Sr2Ga3B [Pmm2]; ML-r²SCAN; Re εr at 633 nm wavelength: 2
NbNi6Al [P4/mmm]; ML-r²SCAN; Re εr at 633 nm wavelength: -7
Rh5SnSi [P4/mmm]; ML-r²SCAN; Re εr at 633 nm wavelength: -5
BaLi2In2As3 [Cmcm]; ML-r²SCAN; Re εr at 633 nm wavelength: 12
Ti3MoB4 [Pm]; ML-r²SCAN; Re εr at 633 nm wavelength: 8
Ti5Cu3 [P4/mmm]; ML-r²SCAN; Re εr at 633 nm wavelength: -4
Hf2Co5InB2 [P4/mbm]; ML-r²SCAN; Re εr at 633 nm wavelength: 9
Ca5Au2 [C2/c]; ML-r²SCAN; Re εr at 633 nm wavelength: -9
Gd4Mg3Co2 [Imm2]; ML-r²SCAN; Re εr at 633 nm wavelength: -4
LaY [R-3m]; ML-r²SCAN; Re εr at 633 nm wavelength: -8
PrZn2 [Imma]; ML-r²SCAN; Re εr at 633 nm wavelength: -4
NbV2Pt8 [C2/m]; ML-r²SCAN; Re εr at 633 nm wavelength: 3
SrRb3In3 [Pmmn]; ML-r²SCAN; Re εr at 633 nm wavelength: 0
ScTaB4 [Pbam]; ML-r²SCAN; Re εr at 633 nm wavelength: 4
CaLa3C6 [C2]; ML-r²SCAN; Re εr at 633 nm wavelength: -4
Ca4NdIn3CoPd5 [P4/mmm]; ML-r²SCAN; Re εr at 633 nm wavelength: -8
CaPdCuSi2 [I-4m2]; ML-r²SCAN; Re εr at 633 nm wavelength: -6
Ba3CaYInPd [P3m1]; ML-r²SCAN; Re εr at 633 nm wavelength: -5
Sr2NiSn [Pnma]; ML-r²SCAN; Re εr at 633 nm wavelength: 0
ScAu2Bi [R-3m]; ML-r²SCAN; Re εr at 633 nm wavelength: -8
Hf2Ta6In3Co4Ru [P3m1]; ML-r²SCAN; Re εr at 633 nm wavelength: 13
PdCrNi6 [P4/mmm]; ML-r²SCAN; Re εr at 633 nm wavelength: -15
V3Ru4Ge [Pmmm]; ML-r²SCAN; Re εr at 633 nm wavelength: 13
Tb2CoNiC [P4/mmm]; ML-r²SCAN; Re εr at 633 nm wavelength: 1
Nb8Zr [I4/mmm]; ML-r²SCAN; Re εr at 633 nm wavelength: -6
Lu4Ru3C4 [P-1]; ML-r²SCAN; Re εr at 633 nm wavelength: 4
Sc11Ge3Ir9Rh5 [R3m]; ML-r²SCAN; Re εr at 633 nm wavelength: 0
La8PdGa2 [C2/m]; ML-r²SCAN; Re εr at 633 nm wavelength: -9
YNi4Ga3 [R-3m]; ML-r²SCAN; Re εr at 633 nm wavelength: -7
CrPd6Pt2 [P63/mmc]; ML-r²SCAN; Re εr at 633 nm wavelength: -15
Ni6ZnGe [Cm]; ML-r²SCAN; Re εr at 633 nm wavelength: -11
Ba2Ni3PtIn2 [P3m1]; ML-r²SCAN; Re εr at 633 nm wavelength: -2